Estimated by a model fitted to DFT

formula, functional, remark, result
cubic PbSe(110) grown on cubic Si(110), ML-predicted r2SCAN+rVV10, -, ideal work of separation (W_sep) 1.23 J m⁻²
Pm-3m VIr3(110) on I-42d MgSiAs2(100), ML-predicted r2SCAN+rVV10, this method failed a lab check: work of separation, ideal work of separation (W_sep) 2.99 J m⁻²
tetragonal HgI2(001) grown on rhombohedral ScAlCO(01-12), ML-predicted r2SCAN+rVV10, -, ideal work of separation (W_sep) 0.46 J m⁻²
cubic YB6(110) grown on cubic Ag2O(110), ML-predicted r2SCAN+rVV10, this method failed a lab check: work of separation, ideal work of separation (W_sep) 2.39 J m⁻²
orthorhombic Ni3B(010) grown on bcc Na(111), ML-predicted r2SCAN+rVV10, -, ideal work of separation (W_sep) 1.76 J m⁻²
B2 HoMg(100) grown on hexagonal MoC(10-11), ML-predicted r2SCAN+rVV10, -, ideal work of separation (W_sep) 3.47 J m⁻²
Rh(111) coating on IrSi(011), ML-predicted r2SCAN+rVV10, "this method has passed no lab check, and failed one on pairs that react", separation work 3.97 J m⁻²
Fd-3m YNi2(100) on Cmcm HfSi2(010), ML-predicted r2SCAN+rVV10, -, ideal work of separation (W_sep) 4.26 J m⁻²